At the ML-r²SCAN on a learned potential's paths level, vacancy-mediated niobium self-diffusion in Nb2GaN (space group P63/mmc, hexagonal) (path: the easiest) shows a migration energy ΔEm of 3.20 eV.
At the ML-r²SCAN on a learned potential's paths level, vacancy-mediated oxygen self-diffusion in LiNd2RuO6 (space group P21/c, monoclinic) (ion charge: -2, path: the easiest) shows a migration energy ΔEm of 0.85 eV.